ML-r²SCAN gives Sr3LaRh2Mo2O12 [P-4] a ΔH_f of -2.5 eV atom⁻¹.
ML-r²SCAN gives gallium(III) sulfide [C222_1] a ΔH_f of -0.8 eV atom⁻¹.